Estimates, from a fitted model

# ML-estimated E_g [eV]; ML-estimated shear modulus [GPa]
CaNb4O11 3.7 50
cesium sodium dysprosium chloride Cs0.2Na2.8DyCl6 6.3 10.3
lanthanum sodium telluride LaNaTe2 2.3 15.9
BaB5.99O0.01 2.5 133
cesium magnesium tin sulfide Cs2MgSn3S8 2.6 12.1
Cu0.32Bi2Se2.96S0.04 0.66 17.3
NaGeBiSe4 1.4 12.4
FeSe0.03O0.97 1.6 52
Rb2SnI2.41Cl3.59 (Fm-3m) 2.3 5.9
cesium yttrium zinc sulfide CsYZnS3 3.3 19.3
europium zinc tin fluoride EuZnSnF9 4.5 26.3
K2Ge0.7Sn0.3Au2S4 2.8 8.9
MnLi2TeO6 2.3 68
Cs1.96Rb0.04Ga6Ge3Te14 1.2 11.8
titanium cobalt oxide Ti0.96Co0.04O2 3.1 93
lanthanum calcium boride La0.15Ca0.85B6 (Pm-3m, #221) 1.2 98